Estimated by a model fitted to DFT

Crystal, Functional, Remark, Result
tetragonal Nb₄N₅(100) grown on cubic TbAs(100), surrogate r²SCAN+rVV10, -, work of separation (WoS) 1.52 J/m²
tetragonal Nb₄O₅(100) grown on cubic Ag(111), surrogate r²SCAN+rVV10, -, work of separation (WoS) 1.95 J/m²
trigonal Ho₂O₂Se(0001) grown on tetragonal CaZnF₄(112), surrogate r²SCAN+rVV10, -, work of separation (WoS) 1.37 J/m²
tetragonal LaOF(101) grown on orthorhombic Bi₂O₂S(021), surrogate r²SCAN+rVV10, -, work of separation (WoS) 0.65 J/m²
cubic LaMg₂(111) grown on cubic TaIr₃(111), surrogate r²SCAN+rVV10, -, work of separation (WoS) 3.36 J/m²
tetragonal TbAsO₄(110) grown on hexagonal GaN(101̄0), surrogate r²SCAN+rVV10, -, work of separation (WoS) 1.12 J/m²
RuAl(110)/SnO₂(100) interface, surrogate r²SCAN+rVV10, this method failed a lab check: a work of adhesion's change between two substrates, interfacial cleavage energy 2.87 J/m²
cubic ZrRu(110) grown on rhombohedral AlF₃(0001), surrogate r²SCAN+rVV10, this method failed a lab check: work of separation, work of separation (WoS) 1.79 J/m²
cubic ScAl₃(110) grown on cubic LaPb₃(110), surrogate r²SCAN+rVV10, -, work of separation (WoS) 1.65 J/m²
F-43m LiZnN(110) on P-3m1 MgBr2(0001), surrogate r²SCAN+rVV10, -, work of separation (WoS) 0.3 J/m²
Fm-3m Cu(111) on Fm-3m PbSe(110), surrogate r²SCAN+rVV10, this method failed a lab check: work of separation, work of separation (WoS) 1.28 J/m²
cubic Pd(111) grown on GaSe(0001) (P6₃/mmc), surrogate r²SCAN+rVV10, this method failed a lab check: work of separation, work of separation (WoS) 1.04 J/m²